Neural-network predictions for real and hypothetical materials.

At the ML-r2SCAN+rVV10 level, Cm ScAl3N4(010) [wurtzite (11-20)] on R-3m Bi2GeTe4(0001), fit 2 (remark: this method failed a lab check) shows an ideal work of separation (W_sep) of 0.41 J/m². At the ML-r2SCAN+rVV10 level, a tetragonal CuAl2 (101)/orthorhombic LaOS (111) junction (remark: this method failed a lab check) shows an ideal work of separation (W_sep) of 1.29 J/m². At the ML-r2SCAN+rVV10 level, an α-Mg3Sb2 (10-11)/cubic K2PtCl6 (111) junction (remark: this method failed a lab check) shows an ideal work of separation (W_sep) of 0.65 J/m². At the ML-r2SCAN+rVV10 level, a monoclinic TaSe3 (001)/hexagonal TaB2 (0001) junction, fit 2 (remark: this method failed a lab check) shows an ideal work of separation (W_sep) of 2.49 J/m². At the ML-r2SCAN+rVV10 level, Fm-3m YSe(100) on P63/mmc Ti3AlC2(0001) (remark: this method failed a lab check) shows an ideal work of separation (W_sep) of 2.16 J/m². At the ML-r2SCAN+rVV10 level, a rock-salt ErAs (100)/orthorhombic NiSi (011) junction (remark: this method failed a lab check) shows an ideal work of separation (W_sep) of 1.56 J/m². At the ML-r2SCAN+rVV10 level, a fcc Pt (100)/tetragonal PtS (112) junction (remark: this method failed a lab check) shows an ideal work of separation (W_sep) of 2.61 J/m². At the ML-r2SCAN+rVV10 level, Immm Na2PtO2(001) on Pnnm CaBr2(100) (remark: this method failed a lab check) shows an ideal work of separation (W_sep) of 0.23 J/m². According to ML-r2SCAN+rVV10, an orthorhombic HfSi2 (010)/cubic Rb2O (100) junction, fit 2 (remark: this method failed a lab check) has an ideal work of separation (W_sep) of 0.56 J/m². According to ML-r2SCAN+rVV10, P63/mmc MgMoN2(0001) on Ia-3 Y2O3(110) (remark: this method failed a lab check) has an ideal work of separation (W_sep) of 2.35 J/m². According to ML-r2SCAN+rVV10, a hexagonal CdS (11-20)/β-TeO3 (01-12) junction (remark: this method failed a lab check) has an ideal work of separation (W_sep) of 1.35 J/m². At the ML-r2SCAN+rVV10 level, a cubic TiN (100)/trigonal Si3N4 (10-10) junction (remark: this method failed a lab check) shows an ideal work of separation (W_sep) of 2.07 J/m². According to ML-r2SCAN+rVV10, C2/m TaAs2(10-1) on Fm-3m HfO2(111) (remark: this method failed a lab check) has an ideal work of separation (W_sep) of 0.60 J/m². According to ML-r2SCAN+rVV10, a trigonal BaMg2Sb2 (0001)/trigonal Ti2O (10-10) junction (remark: this method failed a lab check) has an ideal work of separation (W_sep) of 2.25 J/m². At the ML-r2SCAN+rVV10 level, a cubic Ca (111)/cubic InP (100) junction (remark: this method failed a lab check) shows an ideal work of separation (W_sep) of 2.47 J/m². According to ML-r2SCAN+rVV10, a monoclinic Nb2Se3 (10-1)/trigonal BiPO4 (10-10) junction (remark: this method failed a lab check) has an ideal work of separation (W_sep) of 0.37 J/m². At the ML-r2SCAN+rVV10 level, a trigonal AgScSe2 (10-10)/orthorhombic RuP2 (010) junction (remark: this method failed a lab check) shows an ideal work of separation (W_sep) of 1.12 J/m². At the ML-r2SCAN+rVV10 level, I4/mmm HfH2(101) on Ibam SiS2(010) (remark: this method failed a lab check) shows an ideal work of separation (W_sep) of 0.50 J/m². According to ML-r2SCAN+rVV10, a cubic HfW2 (100)/half-Heusler VFeSb (100) junction (remark: this method failed a lab check) has an ideal work of separation (W_sep) of 4.48 J/m². According to ML-r2SCAN+rVV10, Amm2 La4O4Se3(110) on Fm-3m Rh(110) (remark: this method failed a lab check) has an ideal work of separation (W_sep) of 2.20 J/m². According to ML-r2SCAN+rVV10, a tetragonal WSi2 (110)/Nb2S5 (111) [C2/c] junction (remark: this method failed a lab check) has an ideal work of separation (W_sep) of 1.49 J/m². According to ML-r2SCAN+rVV10, a tetragonal TaAs (103)/antifluorite Li2O (111) junction, fit 2 (remark: this method failed a lab check) has an ideal work of separation (W_sep) of 0.47 J/m². According to ML-r2SCAN+rVV10, F-43m GaN(110) on Fm-3m TaN(100) (remark: this method failed a lab check) has an ideal work of separation (W_sep) of 2.55 J/m². According to ML-r2SCAN+rVV10, a rhombohedral RbDyO2 (10-14)/cubic SrS (100) junction (remark: this method failed a lab check) has an ideal work of separation (W_sep) of 0.55 J/m². According to ML-r2SCAN+rVV10, Fm-3m Mg2Ge(110) on Fm-3m ZrN(100) (remark: this method failed a lab check) has an ideal work of separation (W_sep) of 1.28 J/m². At the ML-r2SCAN+rVV10 level, a trigonal CaO2H2 (0001)/perovskite YScO3 (001) junction (remark: this method failed a lab check) shows an ideal work of separation (W_sep) of 0.93 J/m². According to ML-r2SCAN+rVV10, Fm-3m Mg2Sn(111) on R-3m Ge4As2Te7(0001) (remark: this method failed a lab check) has an ideal work of separation (W_sep) of 0.52 J/m². According to ML-r2SCAN+rVV10, a tetragonal BaO2 (001)/orthorhombic YAlO3 (001) junction (remark: this method failed a lab check) has an ideal work of separation (W_sep) of 0.92 J/m². At the ML-r2SCAN+rVV10 level, a rock-salt NaI (110)/rhombohedral MnTiO3 (10-14) junction (remark: this method failed a lab check) shows an ideal work of separation (W_sep) of 0.52 J/m². At the ML-r2SCAN+rVV10 level, a hexagonal AuSn (10-11)/tetragonal GeO2 (100) junction (remark: this method failed a lab check) shows an ideal work of separation (W_sep) of 0.57 J/m². At the ML-r2SCAN+rVV10 level, a hcp Er (0001)/hexagonal NbSe2 (0001) junction (remark: this method failed a lab check) shows an ideal work of separation (W_sep) of 2.99 J/m². At the ML-r2SCAN+rVV10 level, P63/mcm Ta5N6(0001) on Pnma GeSe(001) (remark: this method failed a lab check) shows an ideal work of separation (W_sep) of 1.88 J/m².